Approximate values: calculated results with some random noise added.

For the complex binding energy for neutral defects (energy cost of separating the pair) of Na on Zn's site next to Na on Zn's site in wurtzite ZnO (P63mc) (remark: a level of Na_Zn may be missing), approximate HSE06 yields about 0.6 eV.
Going by approximate r²SCAN, the (+2/0) defect level above the top of the valence band for an oxygen monovacancy neighboring an aluminum-on-gallium substitution in ZnGaInO$_4$ (P2/m, an ordered alloy) should be about 1.6 eV.
Property: valence band lineup (first layer measured from the second layer); system: a Ga$_{0.125}$In$_{0.875}$As/Al$_{0.25}$In$_{0.75}$As heterostructure (substrate: InP(001)); approximate HSE06+SOC value: 0.1 eV.
The approximate r2SCAN+rVV10 with HSE06 band edges number for the hole injection barrier of P63/mmc Tc(10-11) on Cmcm BaCu4S3(010) (remark: this method failed a lab check: a barrier's change between two metals on one substrate) is about 1.0 eV.
With exchange and correlation described by approximate HSE06, the metastable (0/-1) defect level below the bottom of the conduction band for a phosphorus-on-tellurium substitution neighboring an arsenic-on-tellurium substitution in cubic CdTe is about 0.65 eV.
For the (-2/-3) defect level above the top of the valence band of a molybdenum monovacancy in 2H-MoS$_2$ (P6$_3$/mmc) (remark: v_Mo(-3) may not be converged), approximate HSE06 yields 1.15 eV.
The table lists the approximate r²SCAN free energy of solute segregation to grain boundaries for As-doped Ti at 900 K as about -0.62 eV.
For a hafnium-on-aluminum substitution neighboring a boron-on-aluminum substitution in wurtzite AlN, the E$_{rel}$ (lowest found at r = 4.37 Å, q = +1, zero at the nearest pair) expected from approximate r²SCAN is about 0.16 eV.
In approximate HSE06+SOC, the valence band lineup (first layer measured from the second layer) associated with an AlAs/Ga$_{0.6875}$Al$_{0.3125}$As heterostructure (substrate: GaAs(001)) is about -0.43 eV.
For the (0/-2) defect level above the top of the valence band of an oxygen interstitial neighboring a titanium-on-hafnium substitution in m-HfO$_2$, approximate HSE06 yields 2.57 eV.
For reference, the approximate r²SCAN migration barrier in the (0 0 1) plane for the titanium–vacancy pair moving on the tantalum sublattice in WC-type TaN (P$\bar{6}$m2) is about 3.7 eV.
As for Na on Ca's site next to Y on Ca's site in CaF2 (Fm-3m), the complex binding energy for Na$_{\mathrm{Ca}}$[0] + Y$_{\mathrm{Ca}}$[+1] → (Na$_{\mathrm{Ca}}$-Y$_{\mathrm{Ca}}$)[+1] (energy cost of separating the pair) with approximate r²SCAN comes out at 0.10 eV.
The approximate r²SCAN data give the E$_{seg}$ (relative to bulk GaAs) for the In$_{0.25}$Ga$_{0.75}$As/GaAs(001) heterojunction with an interfacial P_As defect (1.56×10¹⁴ per cm²) as -0.05 eV.
With exchange and correlation described by approximate HSE06, the complex binding energy for neutral defects (energy cost of separating the pair) for a titanium-on-hafnium substitution neighboring a fluorine-on-oxygen substitution in polar orthorhombic HfO$_2$ (Pca2$_1$) is 2.44 eV.
As for Mg on Cu's site next to Mg on Cu's site in Cu2O (Pn-3m) (remark: the host may rearrange around Mg_Cu–Mg_Cu(0)), the complex binding energy for neutral defects (energy cost of separating the pair) with approximate HSE06 comes out at about 2.2 eV.
For a substitutional antimony impurity at the a-Ti$_{0.50}$(Si,Ge)0.50-on-Si$_{0.5}$Ge$_{0.5}$ contact (sample 11, atomic plane 2, Si site 1, first shell of 3 Ge and 1 Si), we find the approximate r2SCAN (VASP, relaxed, spin orbit: False) impurity segregation energy from the bulk to be -0.88 eV.
